Estimated by a model fitted to DFT

Fm-3m TiN(100)/Fm-3m K2Se(110) interface by surrogate r²SCAN+rVV10 (remark: this method failed a lab check: work of separation) → interfacial work of separation 0.5 J m-2
Ag(001) in contact with TiO2(001) (brookite structure) by surrogate r²SCAN+rVV10 (remark: this method failed a lab check: a work of adhesion's change between two substrates) → interfacial work of separation 0.73 J m-2